Estimates, from a fitted model

For each compound: ML-estimated coefficient of linear thermal expansion [×10⁻⁶ K⁻¹]; ML-estimated Debye temperature Θ_D [kelvin]; ML-estimated thermal conductivity λ [W/(m K)]
N0.87Ni0.1O0.1Sc0.9 8.3 708 7.1
bromine monofluoride (BrF) [No. 14] 45.3 146 1.33
Cl2OTe2 23.5 169 0.93
As0.64P0.36 14.6 260 8.5
NbSe1.48S0.52 10.9 229 4.74
Cd2Ir2O7 5.7 407 4.61
Ca2.23Eu1.77In3Ge4 16.9 226 1.95
Zn9Al2Sr6As12 14.2 292 1.95
Re2Ca2O7 8.2 475 4.02
SnAlTi6N4 9.8 610 6.5
Bi3Eu2I13 25.2 104 0.446
P2Se2O 21.5 184 2.09
EuAg0.96Cu0.04Sb [No. 194] 17.9 198 1.37
InLiSrF6 [No. 163] 17.5 325 2.44
Ba0.2Ca0.8LiF2.8O0.1 24.9 490 2.31
SbTe [No. 14] 17.9 172 1.02
Zn0.996Sb0.004O 4.2 424 34.1
PdO4 17.9 308 9.5
Pt5Cr 9.6 273 22.1
AlZn4N3 11.4 470 6.7
Na2Ni1.81Co0.19TeO6 18.9 440 2.95
Cd2Os2S0.75O6.25 6.4 327 2.79
HO4 [F-43m] 35.2 248 2.41
Mg0.07Cd0.93 30.0 187 55